According to ML-DFT-r2SCAN, Fe7CaSr [R-3m] has a shear modulus of 38.1 GPa.
According to ML-r²SCAN+rVV10, the Cu–Sb exchange defect in CuSb [R-3m] (charge: 0) has a swap energy ΔE_swap for two nearby atoms of 1.78 eV.